Machine-learning estimates

With ML-r2SCAN+rVV10, we obtain for Cd₂GeSe₄ in I4̄, no. 82 a Tr(κ_L)/3 of the isotopically pure material at 300 K (BTE, r2SCAN functional) of 3 W/(m K).
Calculations on Cs₄B₆Te₅Sb₆ in R3, no. 146 with ML-r2SCAN yield a Tr(κ_L)/3 of the isotopically pure material at 300 K (BTE, r2SCAN functional) of 0.28 W/(m K).
Calculations on Ag₂SiSe₃ in Cc, no. 9 (temperature: 300) with ML-r2SCAN+rVV10 yield a Tr(κ_L)/3 of the isotopically pure material at 300 K (BTE, r2SCAN functional) of 0.30 W/(m K).
With ML-r2SCAN+rVV10, we obtain for Li₄SnSe₄ in Pnma, no. 62 a Tr(κ_L)/3 of the isotopically pure material at 300 K (BTE, r2SCAN functional) of 1.5 W/(m K).
Calculations on AcN in F-43m (temperature: 300) with ML-r2SCAN+rVV10 yield a Tr(κ_L)/3 of the isotopically pure material at 300 K (BTE, r2SCAN functional) of 33 W/(m K).
With ML-r2SCAN, we obtain for ZrZn₂SnP₂Se₃S in C2, no. 5 (temperature: 300) a Tr(κ_L)/3 of the isotopically pure material at 300 K (BTE, r2SCAN functional) of 2.5 W/(m K).
With ML-r2SCAN+U, we obtain for Zn₃MoO₆ in R3, no. 146 (at 300 K) a κ_L (isotopically pure) of 2.4 W/(m K).
Calculations on PbGe₂I₆ in R3̄m, no. 166 (at 300 K) with ML-r2SCAN+rVV10 yield a κ_L (isotopically pure) of 0.7 W/(m K).